Formula & Symmetry & Case & Functional & Remark & Result \\
\hline
Zr$_6$C$_5$ & C2/m & - & ML-r2SCAN meta-GGA & - & intrinsic resistivity at 300 K 20.7 uOhm cm \\
amorphous Sr11Nb71S18 & - & - & ML-r2SCAN meta-GGA & a learned potential made the glass & static dielectric constant ε$_0$ 17.4 \\
MgCN$_2$ (magnesium cyanamide) & P6$_3$/mmc & O replacing N ($\mathrm{O_{N}}$) & ML-HSE06 hybrid DFT & further charges may be stable & (-/0) thermodynamic transition level above the valence band edge 3.33 eV \\
In0.5625Al0.25Ga0.1875As/In0.6875Al0.3125As0.8125Sb0.1875 on GaSb(001) & - & - & ML-HSE06 with spin–orbit coupling & this method failed a lab check & conduction band offset E$_c$(In$_{0.6875}$Al$_{0.3125}$As$_{0.8125}$Sb$_{0.1875}$) − E$_c$(In$_{0.5625}$Al$_{0.25}$Ga$_{0.1875}$As) 0.10 eV \\
Li4Be2HfZr3N8 & R-3m & neutral N vacancy, N-rich & ML-r2SCAN meta-GGA & - & energy of formation 3.86 eV \\
amorphous Al$_{33.4}$Zr$_{10}$O$_{29.4}$N$_{27.2}$ & - & - & ML-r2SCAN with HSE06's shift & a learned potential made the glass; this method failed a lab check & estimated optical gap E$_{opt}$ from Tauc extrapolation 3.79 eV \\
Ta5Nb4Ir & P4/mmm & - & ML-r2SCAN meta-GGA & - & plasma frequency ω$_p$ 6.12 eV \\
BaZn$_2$B$_2$O$_6$(001) surface & P2$_1$2$_1$2$_1$ & - & ML-r2SCAN meta-GGA & - & specific surface energy 0.76 J m-2 \\